monoclinic BaCe2Si2S8 in Cc, no. 9, La atom occupying a Ba lattice site by ML-r2SCAN with HSE06 band edges (remark: further charges may be stable) -> charge-state transition level (+/0) referenced to the VBM 2.51 eV
film of Al0.9Ba0.1O1.45 on 4H-SiC by ML-r2SCAN with hybrid band edges (remark: a learned potential made the glass; this method failed a lab check) -> conduction band offset (Al0.9Ba0.1O1.45 relative to 4H-SiC) 0.97 eV
bct In(101) grown on Zn2Si(111) [Fm-3m] by ML-r2SCAN+rVV10 (remark: this method failed a lab check) -> interfacial work of separation 1.04 J/m2
monoclinic Hf3Zr2Co2 in C2/m, no. 12 by ML-r²SCAN -> formation enthalpy -0.14 eV/atom
(31-1)-oriented monoclinic Li2TiO3 surface in C2/c, no. 15 by ML-r²SCAN -> ionization potential 6.23 eV
tetragonal CaLi4As2 in P4_2/mnm, no. 136, Ca/Li site exchange, charge: 0 by ML-r²SCAN -> formation energy of a close antisite pair 1.63 eV
palmierite-type Sr3V2O8(0001) grown on trigonal SiO2(01-11), fit 2 by ML-r2SCAN+rVV10 (remark: this method failed a lab check) -> interfacial work of separation 1.74 J/m2
β-Al0.75Ga1.25O3/β-Al1.25Ga0.75O3 on β-Ga2O3(001) by an ML model of a dielectric-dependent hybrid with spin–orbit coupling (remark: this method failed a lab check) -> conduction band offset (β-Al1.25Ga0.75O3 relative to β-Al0.75Ga1.25O3) 0.46 eV